Estimates, from a fitted model

For each compound: ML-estimated C44 [GPa]; ML-estimated Debye θ [kelvins]
Co₄Ir₃MnTb: 88 307
HLiO₄S: 16.0 374
KCl₀.₈Br₀.₂: 6.2 214
MgTe1.96O0.04: 26.1 229
cesium magnesium fluoride (CsMgF₃): 23.4 324
FeMoTa: 88 366
F₉IZr₂: 12.0 225
Fe₀.₉₀₂₅Mn₀.₀₄₇₅O: 51 458
BMg₄: 24.7 473
SnO1.99S0.01: 101 554
Mo₃S₀.₈₁Sb₆.₁₉: 69 291
CCs₃I₄: 4.42 91.6
GdInN2: 72 389
BaF₃Na: 28.7 352
Fe0.99Ca0.01CO3 (R-3c): 40.0 513
C₂O₅: 4.17 226
Ne0.9Ti0.1: 2.25 133
Tm₀.₇Er₀.₃: 28.3 191
copper(I) fluoride (CuF): 16.0 233
Rb₀.₀₃K₂.₉₇NaCr₂O₈: 14.9 316
AlKS₂: 12.7 262
Cu₃Fe₃Pt₆Sr: 74 271
HfVW: 57 270
CrGaNi: 68 392
Co₃F₁₀K: 21.4 331
Zr₀.₉₅B₀.₀₅Br₂.₈₇: 8.4 148
LaAg4.25V0.75 (P6/mmm): 30.7 192
ScPt2: 106 294
Au₂LuTi₂: 58 238
V0.6Ta0.4: 45.0 283
Ti₁.₄₈Ni₀.₅₂: 45.1 384
CF₆Ti: 6.8 248